ML-r²SCAN+rVV10 with HSE06 band edges predicts that NbIr(110) [P4/mmm] on top of InF3(0001) [R-3c] (remark: this method failed a lab check) has an electron barrier of 0.42 eV. ML-r²SCAN+rVV10 with HSE06 band edges gives In(110) [I4/mmm] on top of AgGaTe2(101) [I-42d] (remark: this method failed a lab check) an electron barrier of 0.52 eV. ML-r²SCAN+rVV10 with HSE06 band edges gives ZrRu(100) [Pm-3m] on top of MoO3(100) [Pnma] (remark: this method failed a lab check) an electron barrier of 0.08 eV. ML-r²SCAN+rVV10 with HSE06 band edges gives ZrRu(110) [Pm-3m] on top of CaSe(100) [Fm-3m] (remark: this method failed a lab check) an electron barrier of 0.37 eV. ML-r²SCAN+rVV10 with HSE06 band edges gives ZrTe(10-11) [P-6m2] on top of HfO2(10-1) [P2_1/c] (remark: this method failed a lab check) an electron barrier of 1.06 eV. ML-r²SCAN+rVV10 with HSE06 band edges gives Tc(0001) [P6_3/mmc] on top of SrBiO3(10-1) [P2_1/c] (remark: this method failed a lab check) an electron barrier of -0.05 eV. ML-r²SCAN+rVV10 with HSE06 band edges predicts that AuSn(0001) [P6_3/mmc] on top of CuAlS2(103) [I-42d] (remark: this method failed a lab check) has an electron barrier of 1.95 eV. ML-r²SCAN+rVV10 with HSE06 band edges gives TaAs2(20-1) [C2/m] on top of Al2O3(01-12) [R-3c] (remark: this method failed a lab check) an electron barrier of 4.24 eV. ML-r²SCAN+rVV10 with HSE06 band edges gives ScSb(100) [Fm-3m] on top of BaB2Se6(001) [Cmce] (remark: this method failed a lab check) an electron barrier of 0.94 eV. ML-r²SCAN+rVV10 with HSE06 band edges gives DyH2(111) [Fm-3m] on top of Ba2ZnAs2(010) [Ibam] (remark: this method failed a lab check; 4f levels left out) an electron barrier of 0.11 eV. ML-r²SCAN+rVV10 with HSE06 band edges gives MoGe2(100) [Pnma] on top of Zn2V2O7(021) [C2/m] (remark: this method failed a lab check) an electron barrier of 0.34 eV. ML-r²SCAN+rVV10 with HSE06 band edges predicts that CoSi2(110) [Fm-3m] on top of PbTiO3(100) [P4mm] (remark: this method failed a lab check) has an electron barrier of 0.61 eV. ML-r²SCAN+rVV10 with HSE06 band edges gives TiRu(100) [Pm-3m] on top of NdPO4(010) [P2_1/c] (remark: this method failed a lab check; 4f levels left out) an electron barrier of 2.40 eV. ML-r²SCAN+rVV10 with HSE06 band edges gives Nb(110) [Im-3m] on top of SrCaSn(101) [Pnma], coincidence cell 3 (remark: this method failed a lab check) an electron barrier of 0.11 eV. ML-r²SCAN+rVV10 with HSE06 band edges predicts that AuSn(10-11) [P6_3/mmc] on top of K3Sb(0001) [P6_3/mmc] (remark: this method failed a lab check) has an electron barrier of 0.03 eV. ML-r²SCAN+rVV10 with HSE06 band edges gives Pnma Co2Si(100) on P-4m2 CdZnTe2(001) [zincblende (100)] (remark: this method failed a lab check) an electron barrier of 0.85 eV. ML-r²SCAN+rVV10 with HSE06 band edges predicts that Y2C(0001) [R-3m] on top of CsCuO(110) [Cmcm] (remark: this method failed a lab check) has an electron barrier of 1.26 eV. ML-r²SCAN+rVV10 with HSE06 band edges predicts that W5Si3(101) [I4/mcm] on top of CaZn2Sb2(0001) [P-3m1] (remark: this method failed a lab check) has an electron barrier of 0.36 eV. ML-r²SCAN+rVV10 with HSE06 band edges gives Pmmn CuTe(001) on Pm-3m SrTiO3(110), fit 2 (remark: this method failed a lab check) an electron barrier of 1.05 eV. ML-r²SCAN+rVV10 with HSE06 band edges gives Fe3C(010) [Pnma] on top of Na2PtO2(011) [Immm] (remark: this method failed a lab check) an electron barrier of 1.36 eV. ML-r²SCAN+rVV10 with HSE06 band edges predicts that Co2MnSi(110) [Fm-3m] on top of GaP(110) [F-43m] (remark: this method failed a lab check) has an electron barrier of 0.88 eV. ML-r²SCAN+rVV10 with HSE06 band edges gives W(110) [Im-3m] on top of SrY2O4(001) [Pnma] (remark: this method failed a lab check) an electron barrier of 1.50 eV. ML-r²SCAN+rVV10 with HSE06 band edges gives HfB2(10-11) [P6/mmm] on top of AlInP2(100) [P-4m2] [zincblende (110)] (remark: this method failed a lab check) an electron barrier of 0.83 eV. ML-r²SCAN+rVV10 with HSE06 band edges predicts that WSi2(001) [I4/mmm] on top of HfSiO4(110) [I4_1/amd], coincidence cell 2 (remark: this method failed a lab check) has an electron barrier of 2.01 eV.